Surrogate-model predictions

orthorhombic Pd2B(010)/rhombohedral HgIn(11-20) stack / ML-estimated r2SCAN+rVV10 / ideal work of separation 2.34 J/m^2
tetragonal AuI(001)/tetragonal KGa3(112) stack / ML-estimated r2SCAN+rVV10 / ideal work of separation 0.4 J/m^2
orthorhombic CuTe(001)/hexagonal InGaO3(10-10) stack / ML-estimated r2SCAN+rVV10 (remark: this method failed a lab check: work of separation) / ideal work of separation 0.36 J/m^2
tetragonal Nb5Se4(100)/rhombohedral ScAlCO(01-12) stack / ML-estimated r2SCAN+rVV10 (remark: this method failed a lab check: work of separation) / ideal work of separation 0.39 J/m^2
cubic Ir(111)/tetragonal InPS4(100) stack / ML-estimated r2SCAN+rVV10 (remark: this method failed a lab check: work of separation) / ideal work of separation 1.78 J/m^2
rhombohedral RbTmO2(10-14)/monoclinic BiO2(111) stack / ML-estimated r2SCAN+rVV10 / ideal work of separation 1.46 J/m^2
R-3m NaTmS2(10-14) on P4/nmm AgLaOS(001) / ML-estimated r2SCAN+rVV10 / ideal work of separation 1.22 J/m^2
cubic C(111)/trigonal SrMg2As2(0001) stack / ML-estimated r2SCAN+rVV10 / ideal work of separation 1.94 J/m^2
trigonal MgBe2N2(10-11)/orthorhombic LaYO3(100) stack / ML-estimated r2SCAN+rVV10 / ideal work of separation 1.15 J/m^2
rhombohedral Ni3S2(10-11)/hexagonal MoS2(0001) stack / ML-estimated r2SCAN+rVV10 (remark: this method failed a lab check: work of separation) / ideal work of separation 0.51 J/m^2
L12-ordered CuAu3(110)/tetragonal YSi2(103) stack / ML-estimated r2SCAN+rVV10 / ideal work of separation 2.33 J/m^2
cubic Ir(110)/trigonal Mg3Sb2(10-11) stack / ML-estimated r2SCAN+rVV10 (remark: this method failed a lab check: work of separation) / ideal work of separation 2.99 J/m^2
bct In(101)/tetragonal Na2HgO2(001) stack / ML-estimated r2SCAN+rVV10 (remark: this method failed a lab check: work of separation) / ideal work of separation 0.45 J/m^2
hexagonal TaB2(10-11)/cubic ZnGa2O4(110) stack / ML-estimated r2SCAN+rVV10 (remark: this method failed a lab check: work of separation) / ideal work of separation 1.46 J/m^2
α-Al(111)/L12 TmIn3(100) stack / ML-estimated r2SCAN+rVV10 / ideal work of separation 1.66 J/m^2
trigonal CaMg2Bi2(0001)/hexagonal Sc2O2S(0001) stack / ML-estimated r2SCAN+rVV10 / ideal work of separation 0.67 J/m^2
body-centered cubic Nb(110)/cubic Ti2C(100) stack / ML-estimated r2SCAN+rVV10 / ideal work of separation 3.6 J/m^2
orthorhombic Fe3Al2Si4(001)/hexagonal Ti2InN(0001) stack / ML-estimated r2SCAN+rVV10 / ideal work of separation 4.31 J/m^2
cubic Laves phase MgCu2(110)/CrSi2-type NbGe2(10-10) stack / ML-estimated r2SCAN+rVV10 / ideal work of separation 3.11 J/m^2
P4/nmm NdOCl(001) on Fm-3m SrSe(100) / ML-estimated r2SCAN+rVV10 / ideal work of separation 0.25 J/m^2
Fm-3m NdTe(100) on P4/mbm KAlF4(001) / ML-estimated r2SCAN+rVV10 (remark: this method failed a lab check: work of separation) / ideal work of separation 0.21 J/m^2
Ir(001) on HfO2(100) (polar orthorhombic hafnia structure) / ML-estimated r2SCAN+rVV10 (remark: this method failed a lab check: a work of adhesion's change between two substrates) / ideal work of separation 1.98 J/m^2
Au(111) on Mo5Si3(101) (W5Si3 type) / ML-estimated r2SCAN+rVV10 (remark: this method has passed no lab check, and failed one on pairs that react) / ideal work of separation 2.74 J/m^2
Pm-3m TbZn(110) on R-3 CaMgC2O6(10-11) / ML-estimated r2SCAN+rVV10 (remark: this method failed a lab check: work of separation) / ideal work of separation 0.94 J/m^2